## amorphous 31.6La2O3-49.6SiO2-10.5Sc2O3-8.3Al2O3 (mol%)
ML-r2SCAN results
remark: a learned potential made the glass
ΔE_form: -3.44 eV per atom